Calculated results with some random noise added

compound, space group, system, method, remark, result
HfZrO4, Pc, "Al_Zr-Sr_Hf pair, an ordered alloy", approximate HSE06, the host may rearrange around Al_Zr–Sr_Hf(-1), binding energy (positive if they attract) (Al_Zr(-1) + Sr_Hf(0) → Al_Zr–Sr_Hf(-1)) 1.24 eV
HfO2, Pca21, nearest-neighbour configuration of a vacancy left by a missing O atom and one N atom in place of a host O atom, approximate HSE06, a level of N_O–v_O may be missing, stabilization energy of the pair in N_O(-1) + v_O(-2) → N_O–v_O(-3) 0.07 eV
Si-I, -, interstitial silicon beside phosphorus at a silicon site, approximate HSE06, P_Si–Si_i(0) has rearranged away from the named sites, binding energy evaluated at mid-gap 0.55 eV
C, Fd-3m, Sn at a C site beside Ge substituting for C, approximate HSE06, Ge_C–Sn_C(+2) may not be converged, energy released by the reaction Ge_C(0) + Sn_C(0) + 2 h⁺ → Ge_C–Sn_C(+2) -1.94 eV